Machine-learning estimates for real and hypothetical materials

Calculations on Ca4YSc3Au4S12 (P2/c) with ML-HSE06 yield an estimated band gap of 2.28 eV.
With ML-r²SCAN, we obtain for W3Zr on amorphous ZrO2 (remark: a learned potential made the glass; this method failed a lab check) an EWF of 3.83 eV.
Calculations on amorphous Zr31W29Hf26Nb14 oxide with ML-r²SCAN (remark: a learned potential made the glass) yield a static dielectric constant ε$_{0}$ of 16.0.
With an ML model of a learned potential, we obtain for a-Ga$_{9}$Ge$_{28}$S$_{63}$ a ρ of 2.92 g/cm^3.
Calculations on the (10-10) surface of Ge6O (P-31c) with ML-r²SCAN yield an E$_{vac}$ − E$_{F}$ of 4.75 eV.
Calculations on Li$_\text{Mg}$ in α-magnesium sulfate with ML-r2SCAN with HSE06 band edges (remark: further charges may be stable) yield an acceptor ionization energy (−1/0) of 1.80 eV.
Calculations on the NiAs–CdSe(0001) interface with ML-r²SCAN yield an interface energy per unit area of 0.81 J m⁻².
Calculations on Rb$_{3}$WH$_{7}$(100) surface (No. 42) (from the bulk band edges) with ML-HSE06 yield a valence band maximum below the vacuum level of 3.78 eV.
Calculations on an amorphous SiO$_{2}$–HfO$_{2}$ dielectric stack incorporating a layer of Nb–Eu–O with cation fractions of 75% Nb and 25% Eu with ML-r²SCAN (remark: a learned potential made the glass; this method failed a lab check; the HfO2 is largely crystalline) yield a ΔV$_{T}$ of -0.209 V.
Calculations on orthorhombic ZnSb(010)/tetragonal ZrSiO$_{4}$(110) with ML-r2SCAN+rVV10 (remark: this method failed a lab check) yield a work of separation W$_{sep}$ of 0.48 J m⁻².
With ML-r²SCAN, we obtain for CaY$_{2}$Mg (No. 174) a bare plasma frequency ω$_{pl}$ of 1.98 eV.
Calculations on Nb$_{2}$SbC(101) surface (No. 63) with ML-r2SCAN+rVV10 yield an E$_{vac}$ − E$_{F}$ of 4.17 eV.